Estimates, from a fitted model

# ML-estimated index of refraction; ML-estimated highest phonon frequency [meV]; ML-estimated bandgap [eV]; ML-estimated Debye temperature [kelvin]
C19F10O9Rh2 is 1.7 260 3.0 217
Ir3O12Te2 is 2.1 100 1.4 431
LiFePKO5 is 1.8 150 2.5 481
SnGa6Te10 [P3221] is 3.2 30 1.1 182
Ca0.3726Mg0.0324Sr0.336Ba0.259F2 is 1.5 53 10.2 359
tetragonal CdFSbSr [P4/nmm] is 3.1 30 1.3 227
Al3F14K5 is 1.3 81 10.5 352
cubic Pb0.9Cd0.1F2 [Fm-3m] is 1.8 42 5.4 213
Ga5O12Pr3 is 2.0 93 4.3 500
Ca2Ge3O8 [C2/m] is 1.8 96 4.9 550
Ca3Ga2H12O12 is 1.6 420 5.7 459
Hg3Sb2S8 is 2.9 48 2.1 162
BaTi0.94In0.06S3 is 2.8 49 0.42 281
C2Ca7NiO14Zr is 1.8 160 4.2 497
KInTe2.85Zr0.15O8 is 1.9 97 4.0 248
cubic Ge3O12Tb4 [I-43d] is 1.9 100 5.0 417